Cr4AlB4 in Immm
functional: ML-r2SCAN
predicted electronic band gap: 0.00 eV

C14H18O6 in P-1
functional: ML-r²SCAN+rVV10
predicted electronic band gap: 3.27 eV

Ba8AlIr7F40 in P-1
functional: ML-r2SCAN
predicted electronic band gap: 1.71 eV

Ba2Mg2CuCoF14 in C2/c
functional: ML-r²SCAN+U
predicted electronic band gap: 1.33 eV

Sb7As2Te2 in Imm2
functional: ML-r2SCAN
predicted electronic band gap: 0.00 eV

MnTi4 in Cmmm
functional: ML-r2SCAN
predicted electronic band gap: 0.00 eV

Ca9PrMg6In10Ni in Immm
functional: ML-r2SCAN
remark: 4f levels left out
predicted electronic band gap: 0.00 eV

RhCr5Se8 in F-43m
functional: ML-r2SCAN
predicted electronic band gap: 0.00 eV

BaPb2PtO6 in Cmmm
functional: ML-r2SCAN
predicted electronic band gap: 0.00 eV

Mo2PdSn in Immm
functional: ML-r2SCAN
predicted electronic band gap: 0.00 eV

MnCuBi in P4/nmm
functional: ML-r2SCAN
predicted electronic band gap: 0.00 eV

Sc2Bi2Te3Se in P3
functional: ML-r2SCAN
predicted electronic band gap: 0.00 eV

CsMnZrF7 in Cmcm
functional: ML-r²SCAN+U
predicted electronic band gap: 4.77 eV

CdIn2SiP4 in I-42m
functional: ML-r²SCAN+rVV10
predicted electronic band gap: 1.62 eV

Ce2RuCd8 in P4/mmm
functional: ML-r2SCAN
predicted electronic band gap: 0.00 eV

CuAu8Zn2 in C2/m
functional: ML-r2SCAN
predicted electronic band gap: 0.00 eV

U8VMo2Tc in P6mm
functional: ML-r2SCAN
predicted electronic band gap: 0.00 eV

Cd12Sb in Im-3
functional: ML-r2SCAN
predicted electronic band gap: 0.00 eV

Nb19Al5 in P-3
functional: ML-r2SCAN
predicted electronic band gap: 0.00 eV

TbIn3C2 in Immm
functional: ML-r2SCAN
remark: 4f levels left out
predicted electronic band gap: 0.00 eV

BaYNiS3 in Cmcm
functional: ML-r2SCAN
predicted electronic band gap: 0.13 eV

La3Al2TlSe8 in Immm
functional: ML-r2SCAN
predicted electronic band gap: 2.07 eV

SrAu4Si2 in Cmmm
functional: ML-r2SCAN
predicted electronic band gap: 0.00 eV

Ca2RhGe in Amm2
functional: ML-r2SCAN
predicted electronic band gap: 0.00 eV

Sc5Zr2Ta3Os10 in I4/mmm
functional: ML-r2SCAN
predicted electronic band gap: 0.00 eV

Ga2MgTiO6 in Cmce
functional: ML-r2SCAN
predicted electronic band gap: 3.23 eV

Ti5WZn4 in P4/mmm
functional: ML-r2SCAN
predicted electronic band gap: 0.00 eV

TiLaNiAu in Amm2
functional: ML-r2SCAN
predicted electronic band gap: 0.00 eV

Sc9In3SiRh13 in P2_1/m
functional: ML-r2SCAN
predicted electronic band gap: 0.00 eV

La6ZnCo2Au in R3
functional: ML-r2SCAN
predicted electronic band gap: 0.00 eV

Mg2Cr2TcO10 in P-1
functional: ML-r²SCAN+U
predicted electronic band gap: 0.87 eV

Ba4AsPBr2 in P2/m
functional: ML-r²SCAN+rVV10
predicted electronic band gap: 1.24 eV